Estimates, from a fitted model

compound | ML-estimated formation energy [eV/atom]
Be13Sc is -0.19
LiF$_{2}$ is -2.0
LaMn is -0.01
Mg(GaH$_{4}$)$_{2}$ is 0.00
Mn$_{2}$SiO$_{4}$F$_{2}$ is -2.7
CaLiO is -2.1
TlP2AuCl14 is -0.76
BiO$_{3}$ (P6$_{3}$22) is -0.70
Rb$_{2}$SrO$_{2}$ is -1.9
In$_{5}$S$_{6}$ is -0.67
Ta$_{3}$C$_{2}$ is -0.72
Sb1.93Cr0.07Te3 (R-3m) is -0.13
P2Te2O3 is -1.1
NaGaF$_{4}$ is -3.0
Tm2ZnB4O10 is -3.0
La$_{2}$Al (P6$_{3}$/mmc) is -0.32
NaLiLu2F8 is -4.0
Mn$_{2}$PtO$_{4}$ is -1.5
NdIn3S4 is -1.1
TbAl$_{4}$Pt is -0.77
Na$_{2}$SrCl$_{4}$ is -2.4
Ca$_{0.2}$Fe$_{0.8}$O is -1.8
SBr$_{2}$O$_{6}$ is -0.39
Ag0.35Bi0.55I1.25Cl0.75 (Fd-3m) is -0.59
BaCdF$_{4}$ (Cmc2$_{1}$) is -3.3
Gd$_{2}$Pb$_{2}$S$_{7}$ is -1.2
AlCu$_{3}$S$_{3}$ is -0.68
Cl$_{6}$Cs$_{2}$LaLi is -2.5
La$_{2}$Mn$_{2}$O$_{7}$ is -2.9
InPb is -0.04
Se$_{11}$H$_{9}$ is -0.02
TaCo$_{4}$Ta$_{3}$ is -0.23